Task: estimate the ML-DFT-r2SCAN result for Ta$_2$Al$_3$CuPd$_3$Se$_{18}$ [Pmmm, No. 47].
Answer: Im ε$_{inter}$ at ħω = 1.25 eV 9.1

Q: What does ML-r²SCAN+rVV10 give for SnTa$_2$S$_6$ [P$\bar{3}$1m, No. 162]?
A: The modulus of elasticity in tension is 65 GPa.

Q: What does ML-DFT-r2SCAN give for NaGaH$_4$ (sodium tetrahydridogallate) [Pnma, No. 62]?
A: The vibrational free energy at 200 K is 122.2 meV per atom.

Q: What does ML-DFT-r2SCAN give for Cu$_6$BaGa$_6$ [Immm, No. 71]?
A: The Im ε$_{inter}$ at ħω = 1 eV is 46.5.

Q: What does ML-r²SCAN with HSE06 band edges give for a calcium monovacancy ($\mathrm{V_{Ca}}$) in CaGeN$_2$ [Pbca, No. 61] (growth conditions giving the lowest defect formation energy) (remark: further charges may be stable)?
A: The formation energy at the VBM for charge state +2 is 3.05 eV.

Task: estimate the ML-r²SCAN with HSE06 band edges result for interstitial hydrogen ($\mathrm{H_{i}}$) in InAl$_2$P$_3$ [Cc, No. 9] (growth conditions giving the lowest defect formation energy) (remark: further charges may be stable).
Answer: formation energy at the VBM for charge state +1 0.77 eV

Task: estimate the ML-DFT-r2SCAN result for ScNi$_2$Pd$_3$ [Immm, No. 71].
Answer: spin-wave bandwidth 372 meV

Q: What does ML-DFT-r2SCAN give for Hf$_2$AgIn [Pmma, No. 51]?
A: The optical dielectric constant (imaginary part, 633 nm) is 21.5.